Machine-learning estimates, not calculations

diamond (C), O-Cl pair (O$_{\mathrm{i}}$–Cl$_{\mathrm{i}}$) | ML-estimated HSE06 hybrid DFT | binding energy (positive if they attract) (Cl_i(+1) + O_i(0) → Cl_i–O_i(+1)) 2.16 eV
2H-WS$_{2}$ in P6$_{3}$/mmc, no. 194, H-P pair (H$_{\mathrm{i}}$–P$_{\mathrm{W}}$) | ML-estimated HSE06 hybrid DFT | binding energy (positive if they attract) (P_W(-1) + H_i(+1) → P_W–H_i(0)) 1.52 eV
α-quartz SiO2 in P3221, Hf on Si's site next to interstitial Cr | surrogate HSE06 hybrid DFT | binding energy (positive if they attract) (Hf_Si(0) + Cr_i(-1) → Hf_Si–Cr_i(-1)) 0.97 eV
wurtzite GaN, Ge-Br pair (Ge$_{\mathrm{Ga}}$–Br$_{\mathrm{N}}$) | estimated HSE06 hybrid DFT | binding energy (positive if they attract) (Br_N(+2) + Ge_Ga(+1) → Br_N–Ge_Ga(+3)) -1.26 eV